# Values estimated by a neural network for real and hypothetical materials (not simulated directly)

According to ML-r2SCAN+rVV10, VO2F [C2/c] has a formation energy from the elements of -2.64 eV atom⁻¹.
At the ML-r2SCAN+rVV10 with HSE06 band edges level, an α-Al (111) contact to tetragonal ZrO2 (100), fit 2 (remark: this method failed a lab check) shows an n-type Schottky barrier height of 1.04 eV.
According to ML-HSE06, the Cs2LuYSi2S8(100) surface [P21] (from the bulk band edges) has an ionization potential (IP) of 5.01 eV.
According to ML-r2SCAN, a neutral N-site vacancy in GaHf4N3 [P63/mmc] (N-rich) has a ΔEf of 3.69 eV.
According to ML-r2SCAN+rVV10, without spin-orbit coupling, over all directions, SrRh2O4 [Pnma] has an effective mass of electrons of 1.18 m_e.
According to an ML model of a learned potential, a-Ga21.8Ti16.4O54.4N7.4 has a density ρ of 4.43 g/cm³.
At the ML-r2SCAN+rVV10 with HSE06 band edges level, TiO2 (110) (P42/mnm) on an orthorhombic Sr2SnS4 (010) substrate shows a hole barrier from TiO2 into Sr2SnS4 of -1.75 eV.
At the ML-r2SCAN level, Rh with H in solid solution (550 K) shows a segregation free energy at grain boundaries (ΔF_seg) of -0.39 eV.
According to ML-r2SCAN and HSE06, Tl3In(AsO4)2 [C2/m] has a static relative permittivity of 23.1.
At the ML-r2SCAN with HSE06 band edges level, a Cr-site vacancy in Ca3CrO4 [Pmmm] (in the growth that favours it most) (remark: further charges may be stable) shows an energy of defect formation with the Fermi level at the gap centre of 0.25 eV.
According to ML-r2SCAN+rVV10, a-Sn17.3In15.8Si2.9O64 (remark: a learned potential made the glass) has a density ρ of 6.41 g/cm³.
According to ML-r2SCAN, the Sc8C3O3N(0001) surface [R-3m] has a vacuum work function of 4.23 eV.